Estimates, from a fitted model

# ML-estimated fundamental gap [eV]; ML-estimated thermal conductivity λ [W m⁻¹ K⁻¹]; ML-estimated bulk modulus B [GPa]; ML-estimated Debye temperature [K]
CaSr2Cu2Te3S2 is 1.02, 0.84, 45.9, 208
CsNO$_{2}$ is 3.51, 1.20, 16.0, 155
Ga0.001MoSe1.999 is 1.42, 30.3, 45.5, 252
BiP$_{0.6}$Ta$_{0.4}$O$_{4}$ (P2$_{1}$/c) is 3.31, 1.51, 85, 322
Yb$_{2}$Cu$_{0.8}$Ni$_{0.2}$B$_{4}$O$_{10}$ is 3.58, 4.92, 158, 546
SiSn$_{2}$Se$_{4}$ is 1.57, 0.73, 24.1, 175
Hg0.15Cd0.85Se is 1.12, 1.68, 52, 175
CeCl₂.₄Br₀.₆ is 4.20, 0.92, 35.5, 212
CoSrSe$_{2}$O$_{6}$ is 3.39, 1.74, 47.7, 314
Cd$_{0.2}$Ga$_{0.8}$Sb$_{0.7}$Te$_{0.3}$ is 0.83, 4.10, 54, 233
InGaTe$_{8}$ZnHg$_{4}$ is 0.80, 0.67, 35.6, 150
P$_{2}$Zn$_{0.5}$Hg$_{0.5}$O$_{6}$ is 4.82, 2.10, 72, 385
K$_{1.6}$Rb$_{0.4}$TeBr$_{6}$ is 2.09, 0.422, 14.9, 133
Mn3SbNO7 is 2.58, 2.18, 106, 395
Ba$_{0.7}$Hg$_{0.3}$ZrS$_{3}$ is 1.84, 0.80, 63, 260
Ni$_{3}$GdRb$_{6}$PS$_{10}$ is 1.63, 0.83, 27.2, 203
SnZrTe$_{4}$ is 0.36, 1.10, 26.7, 170
V$_{3}$MgO$_{8}$ is 1.73, 2.85, 92, 507
Y$_{0.97}$Eu$_{0.03}$NbO$_{4}$ is 4.80, 3.15, 167, 472
FeMnGe$_{2}$O$_{6}$ is 2.68, 3.71, 115, 446
TlBF$_{6}$ is 5.07, 1.77, 17.5, 189
YAs$_{2.3}$P$_{0.7}$O$_{9}$ is 5.22, 3.43, 74, 411
TiLa$_{5}$N$_{6}$ is 1.41, 2.42, 122, 378
Cd$_{3}$V$_{4}$Na$_{2}$O$_{14}$ is 2.98, 2.16, 76, 377
Co$_{3}$AsClO$_{4}$ is 3.04, 3.18, 68, 348
Cd$_{0.49}$S$_{0.7}$Ga$_{0.3}$P$_{0.51}$ is 1.88, 1.94, 53, 253
Ag$_{5}$KTe$_{3}$ is 0.60, 0.210, 36.1, 137
LiSi$_{6}$ is 0.97, 12.1, 87, 581
KLaC$_{2}$O$_{6}$ is 6.30, 1.71, 58, 378
Bi$_{4}$Rb$_{2}$SiO$_{9}$ is 3.12, 0.84, 48.0, 239
B$_{0.92}$C$_{0.08}$N$_{0.67}$ is 3.81, 50.1, 182, 1129
K$_{10}$Zn$_{4}$Ge$_{3.25}$Si$_{0.75}$S$_{17}$ is 3.24, 0.99, 25.4, 236